A fitted model's guesses for possibly hypothetical materials

We ran ML-HSE06 hybrid DFT on Co1 Ge1 K1 O4 in Pnma and found that its estimated band-gap energy is 3.83 eV.